Estimates for ideal, clean interfaces

| Formula | Functional | Remark | Work of separation [J/m²] |
|---|---|---|---|
| P63/mcm Hf5Si3(0001)/P-3m1 MgBe2N2(0001) stack | ML-r²SCAN+rVV10 | this method failed a lab check: work of separation | 1.74 |
| P63/mmc TiSe(10-10)/Pm-3m FeCo(110) stack | ML-r²SCAN+rVV10 | - | 2.7 |